Task: estimate the ML-r²SCAN result for Be3 Bi3 F4 Na1 O9 Sr3 (R3m).
Answer: m_h* (ab plane) 2.2 mₑ

Q: What does ML-r²SCAN give for Gd2Pu2O7 (gadolinium plutonium oxide) (Fd-3m)?
A: The Fröhlich polaron coupling constant for holes is 4.